Surrogate-model predictions

P63/mmc Mg(0001) on Fm-3m LaN(100); surrogate r2SCAN+rVV10 (remark: this method failed a lab check: work of separation); work of separation W_sep 0.8 J/m²
film of cubic ThN(100) on orthorhombic Pd7Se4(010); surrogate r2SCAN+rVV10; work of separation W_sep 3.2 J/m²
Cmcm ScGe2(021) on P63/mmc Zr(10-11); surrogate r2SCAN+rVV10; work of separation W_sep 3.3 J/m²
film of monoclinic HfTe3(001) on cubic Ge(110); surrogate r2SCAN+rVV10 (remark: this method failed a lab check: work of separation); work of separation W_sep 0.6 J/m²